Machine-learning estimates, not calculations

Crystal	Functional	Remark	Interfacial work of separation [J/m^2]
cubic LuMg(100)/tetragonal Hf₂Ge(101) interface	estimated r2SCAN+rVV10	-	2.74
Pnnm RuSb2(010) on I-42d AgInSe2(101)	estimated r2SCAN+rVV10	-	0.93
orthorhombic CaAg(010)/rhombohedral strontium nitride iodide (11-20) interface	estimated r2SCAN+rVV10	this method failed a lab check: work of separation	0.75
P42/mnm CoGa3(100) on P4/mbm Ta3B2(100)	estimated r2SCAN+rVV10	-	4.74
Fm-3m YN(100) on F-43m BAs(110)	estimated r2SCAN+rVV10	-	0.7
F-43m CdS(110) on R-3m LiCoO2(10-14)	estimated r2SCAN+rVV10	-	0.84
tetragonal Nb₃Si₂(110)/cubic LaMg(110) interface	estimated r2SCAN+rVV10	-	3.21
body-centered cubic tungsten(111)/cubic YMg(111) interface	estimated r2SCAN+rVV10	-	3.49
I41/amd Mo2N(101) on P63/mmc PtSn(10-10)	estimated r2SCAN+rVV10	-	3.13
palladium(001)/hafnium disilicide (101) (C49 type) interface	estimated r2SCAN+rVV10	this method has passed no lab check, and failed one on pairs that react	4.41
monoclinic hafnium triselenide (001)/tetragonal tribarium silicate (110) interface	estimated r2SCAN+rVV10	-	0.44
cubic ceria(110)/tetragonal silver tetrafluoroaurate (110) interface	estimated r2SCAN+rVV10	-	1.14
orthorhombic dinickel silicide (101)/cubic zinc telluride (111)A interface	estimated r2SCAN+rVV10	this method failed a lab check: work of separation	1.28
hexagonal niobium diselenide (0001)/cubic PtSn₂(110) interface	estimated r2SCAN+rVV10	-	0.67
Cu₃Au(111)/silica(001) (α-cristobalite structure) interface	estimated r2SCAN+rVV10	this method failed a lab check: a work of adhesion's change between two substrates	1.54
orthorhombic AlGaN₂(100) [wurtzite (11-20)]/orthorhombic dicalcium stannide (001) interface	estimated r2SCAN+rVV10	-	1.49
C49 hafnium digermanide (010)/L12 TmIn₃(110) interface	estimated r2SCAN+rVV10	-	2.04
P-6m2 MoC(11-20) on Pm-3m ZrIr3(111)	estimated r2SCAN+rVV10	-	5.27
monoclinic Pt₃Si(110)/tetragonal molybdenum dioxide (101) interface	estimated r2SCAN+rVV10	-	2.42
hexagonal Ti₂InN(10-10)/tetragonal titanium hydride (112) interface	estimated r2SCAN+rVV10	-	1.4
Cmcm BaPd(010) on I-42d ZnSnSb2(110)	estimated r2SCAN+rVV10	this method failed a lab check: work of separation	1.13
cubic SrPd₂(100)/orthorhombic Y₃Ge₅(011) interface	estimated r2SCAN+rVV10	-	2.57
hexagonal titanium(0001)/monoclinic scandium niobate (110) interface	estimated r2SCAN+rVV10	this method failed a lab check: work of separation	2.77
Pnma TiSi(110) on C2/c Cu6Sn5(100)	estimated r2SCAN+rVV10	-	2.38